Estimates only: a machine-learned model predicted what each named method would give, and no value below is a calculation or measurement. Some random noise has been added.

Result for Sn (100) on B-terminated ScB₂ (0001) with Zr at 1.08 monolayer coverage trapped beneath the film (remark: this method has passed no lab check, and failed one on pairs that react), ML-r²SCAN+rVV10 level, film-substrate work of separation (including relaxation, with the impurity remaining on the surface where it is more stable): 3.35 J/m².
Within the ML-DFT (r2SCAN) approximation, the segregation energy for the Zn (hcp)/Si (111) interface with one C atom in an interstitial position (remark: an idealized interface) takes the value -0.9 eV.
In ML-hybrid DFT (HSE06), the binding energy (positive if they attract) (between neutral defects) associated with Sb on Ga's site next to interstitial Fe in wurtzite GaN (P63mc) is 0.2 eV.
Density functional theory with ML-DFT (r2SCAN) puts the energy of segregation (dopant at the optimal interface site minus dopant in the semiconductor) for a substitutional S atom at the boundary between Si (110) and a film of CoSi₂ (remark: an idealized interface) at -1.7 eV.
Checked the ML-hybrid DFT (HSE06) binding energy (positive if they attract) (between neutral defects) for the Pt_Ge-Au_i complex in diamond-cubic germanium and got 1.1 eV.
Turning to the Mn interstitial paired with the Fe interstitial in ZnSe, the ML-hybrid DFT (HSE06) binding energy (positive if they attract) (between neutral defects) amounts to 2.0 eV.
Note that the ML-DFT (r2SCAN) segregation energy (best interface site versus semiconductor bulk, negative values favour pile-up) for substitutional Zn at the interface of Si (111) with an overlayer of LaB₆ (remark: an idealized interface) is about -1.6 eV.
Next is N(O)-O(i) in cubic yttria, where ML-hybrid DFT (HSE06) puts the pairing energy (neutral pair from neutral constituents, positive means attraction) at 1.43 eV.
ML-hybrid DFT (HSE06) puts the complex binding energy (sum of the two neutral formation energies minus that of the neutral pair) for the O adatom as a nearest neighbour of an adsorbed Hf atom in 1L-WSe₂ at about 3.4 eV.
The ML-hybrid DFT (HSE06) data give the association energy for neutral defects (positive = bound) for the complex formed by selenium at a substitutional site and yttrium at a substitutional site (SeSi–YSi) in Si as 2.59 eV.
